Estimates, from a fitted model

For each compound: ML-estimated refractive index; ML-estimated Debye characteristic temperature [kelvin]; ML-estimated formation enthalpy per atom [eV/atom]; ML-estimated indentation hardness [gigapascals]
H5K2O6P: 1.47 346 -1.73 1.02
Ag2CuH12O14S2: 1.63 306 -1.07 1.80
Cd3FeKS11Sn3: 2.40 223 -0.70 2.01
Fe5Lu3O12: 2.22 487 -2.56 11.8
IO4Tl: 2.05 175 -0.51 2.04
Y2ZnCu2Te2O12 (R-3): 2.01 436 -2.00 8.3
F5KSe: 1.42 202 -2.17 0.85
Ba3Fe4O9 (R3): 2.07 350 -2.32 4.08
Ag3Cl12Fe2Li3: 1.98 203 -1.26 1.25
Rb0.95Li0.05As3O8 (P21/m): 1.72 372 -1.58 4.66
Y0.13Al0.87N: 2.17 755 -1.63 16.5
NaMgI3: 1.94 149 -1.35 0.70
KTm(WO4)2: 2.03 312 -2.71 4.43
Zn0.95Co0.05CO3: 1.80 539 -1.67 4.02
K2La2O2SSe: 2.08 263 -2.63 2.17
CNiS3: 2.68 307 -0.22 2.90
Mg2.9Fe0.1As2O8: 1.66 526 -2.34 5.7
GaAs3O9: 1.71 375 -1.55 6.3
Co2Ni3O6: 2.41 476 -1.30 7.6
F12In2K3Rb3: 1.38 255 -2.96 1.24
CrF11NaZr2: 1.43 328 -3.62 4.30
S4Se2W3: 3.65 252 -0.82 5.6
MgO12Pd3Sb2: 2.71 503 -1.14 10.9
Ge2LiO6Sc (C2/c): 1.79 517 -2.56 7.5